Estimates for ideal, clean interfaces

R-3m Bi4Se3(0001) on Pnma Co2Si(101)
functional: estimated r2SCAN+rVV10
work of separation (WoS): 1.7 J/m2

Im-3m Fe(110)/P-6m2 GaSe(0001) junction
functional: estimated r2SCAN+rVV10
remark: this method failed a lab check: work of separation
work of separation (WoS): 0.8 J/m2

Pm-3m MgAg(111)/F-43m AlAs(110) junction
functional: estimated r2SCAN+rVV10
remark: this method failed a lab check: work of separation
work of separation (WoS): 1.2 J/m2

R-3c MgCO3(10-14) on P42/mnm MgF2(110)
functional: estimated r2SCAN+rVV10
work of separation (WoS): 0.5 J/m2